Surrogate-model predictions

At the surrogate r2SCAN level, Ti migration by the interstitial mechanism in In2O3 (Ia-3) (bixbyite, charge +2) shows a migration energy of 1.67 eV.

At the ML-HSE06 level, Fe interstitial in charge state +1 in ZrO2 (P21/c) (monoclinic) shows a migration barrier of 2.7 eV.

At the ML-r2SCAN level, the +2 state of interstitial Ba atoms in GaAs (zinc-blende) shows an energy barrier for diffusion (excluding formation) of 1.35 eV.

According to ML-r2SCAN, interstitial Pd, q = +2 in α-quartz SiO2 has a kinetic barrier to long-range diffusion of 0.51 eV.

According to estimated HSE06, vacancy-mediated Zn_Si (V_Si partner) carrying total charge -1 in Si (Fd-3m) (diamond-cubic) has a rate-limiting migration barrier of 1.31 eV.

According to ML-predicted r2SCAN, Hf_i(+1) in YOF (rhombohedral) has an activation energy for migration of 1.78 eV.

According to ML-predicted r2SCAN, Y on Zn moving with a neighbouring V_Zn in the -1 charge state in zinc-blende ZnTe has a kinetic barrier to long-range diffusion of 1.45 eV.

At the ML-estimated HSE06 level, Fe on interstitial sites with charge 0 in crystalline InGaZnO4, with Ga and Zn ordered in rows shows a kinetic barrier to long-range diffusion of 0.54 eV.

According to surrogate r2SCAN, Be(i) [0] in ZnSe (zinc-blende) has a long-range migration barrier of 0.83 eV.

At the ML-HSE06 level, H interstitial, q = -1 in rutile TiO2 shows a migration energy of 0.7 eV.

At the ML-HSE06 level, interstitial Pd diffusion in Y3Al5O12 (Ia-3d) (garnet, charge 0) shows a long-range migration barrier of 0.59 eV.

At the ML-HSE06 level, the +3 state of vacancy-mediated F_O (V_O partner) in bixbyite Sc2O3 shows a diffusion barrier of 1.07 eV.